Rough figures, taken from calculations and perturbed at random

gallium nitride, B–Mn complex (B_Ga–Mn_Ga) / approximate HSE06 hybrid DFT / double donor level (+2/+1) above Ev 0.83 eV
alpha-alumina, C–Cu complex (C_O–Cuᵢ) / approximate HSE06 hybrid DFT (remark: a level of C_O–Cu_i may be missing) / acceptor level (0/-1) above Ev 4.66 eV
cubic indium oxide, C–Hf complex (C_O–Hf_In) / approximate HSE06 hybrid DFT (remark: C_O–Hf_In(+7) may not be converged; the host may rearrange around C_O–Hf_In(+5); C_O–Hf_In(+5) may not be converged) / transition level (+7/+5) above Ev 1.42 eV
ferroelectric orthorhombic hafnium oxide, N–Ta complex (N_O–Ta_Hf) / approximate HSE06 hybrid DFT / double donor level (+2/+1) above Ev 1.61 eV
β-silicon nitride (space group P6₃/m), B–P complex (B_Si–P_Si) / approximate HSE06 hybrid DFT / transition level (0/-2) above Ev 4.5 eV
4H-SiC (space group P63mc), As on Si's site next to Be on Si's site / approximate HSE06 hybrid DFT (remark: at or just beyond a band edge in HSE06) / donor level (+1/0) above Ev 0.2 eV
indium phosphide, N–vacancy complex (N_P–V_P) / approximate HSE06 hybrid DFT / transition level (+1/-1) above Ev 0.15 eV
HZO (space group Pc), Ga–Ti complex (Ga_Hf–Ti_Hf), an ordered alloy / approximate HSE06 hybrid DFT (remark: some electrons of Ga_Hf–Ti_Hf(-4) may be the host's own; the host may rearrange around Ga_Hf–Ti_Hf(-4)) / transition level (-3/-4) above Ev 5.84 eV
bixbyite yttrium oxide, substitutional Zr impurity at the Y site / approximate HSE06 hybrid DFT / acceptor level (0/-1) above Ev 5.35 eV
cadmium telluride, P–P complex (P_Te–P_Te) / approximate HSE06 hybrid DFT (remark: a lower state of P_Te–P_Te(+1) may be missing) / transition level (+1/-2) above Ev 0.89 eV
zirconium silicate (space group I4₁/amd), La–H complex (La_Zr–Hᵢ) / approximate HSE06 hybrid DFT / transition level (0/-2) above Ev 4.7 eV
zinc oxide, Ag–vacancy complex (Ag_Zn–V_O) / approximate HSE06 hybrid DFT / transition level (+1/-1) above Ev 1.3 eV
α-quartz silica, C–vacancy complex (C_Si–V_O) / approximate HSE06 hybrid DFT (remark: C_Si–v_O(0) may not be converged; C_Si–v_O(0) has rearranged away from the named sites) / acceptor level (0/-1) above Ev 6.55 eV
rhombohedral lanthanum aluminate (space group R-3c), Mg–vacancy complex (Mg_Al–V_O) / approximate HSE06 hybrid DFT / acceptor level (0/-1) above Ev 4.18 eV
molybdenite (molybdenum disulfide) (space group P6₃/mmc), Ta–H complex (Ta_Mo–Hᵢ) / approximate HSE06 hybrid DFT / acceptor level (0/-1) above Ev 1.2 eV
alpha-quartz germanium dioxide (space group P3₁21), Hf–H complex (Hf_Ge–Hᵢ) / approximate HSE06 hybrid DFT (remark: the host may rearrange around Hf_Ge–H_i(-1)) / transition level (+1/-1) above Ev 4.67 eV
c-boron nitride, C–O complex (C_B–O_N) / approximate HSE06 hybrid DFT / acceptor level (0/-1) above Ev 5.28 eV
cubic calcium fluoride, F–F complex (Fᵢ–Fᵢ) / approximate HSE06 hybrid DFT / acceptor level (0/-1) above Ev 1.93 eV
silicon, Ge–Si complex (Ge_Si–Siᵢ) / approximate HSE06 hybrid DFT / transition level (+2/0) above Ev 0.41 eV
IGZO (space group P2/m), Li–vacancy complex (Li_Zn–V_In), an ordered alloy / approximate HSE06 hybrid DFT (remark: Li_Zn–v_In(0) can rearrange into a lower defect; the host may rearrange around Li_Zn–v_In(0); the host may rearrange around Li_Zn–v_In(-1); Li_Zn–v_In can rearrange into a lower defect) / acceptor level (0/-1) above Ev 0.91 eV
cuprite cuprous oxide, Zn–Zn complex (Zn_Cu–Zn_Cu) / approximate HSE06 hybrid DFT / double donor level (+2/+1) above Ev 0.77 eV
monoclinic ZrO2 (space group P21/c), Ge on Zr's site next to Ge on Zr's site / approximate HSE06 hybrid DFT / transition level (0/-2) above Ev 3.74 eV
tetragonal rutile tin dioxide, N–N complex (N_O–N_O) / approximate HSE06 hybrid DFT / transition level (+2/0) above Ev 1.56 eV
Si2N2O (space group Cmc21), O on N's site next to a vacancy of Si / approximate HSE06 hybrid DFT (remark: O_N–v_Si can rearrange into a lower defect) / donor level (+1/0) above Ev 1.27 eV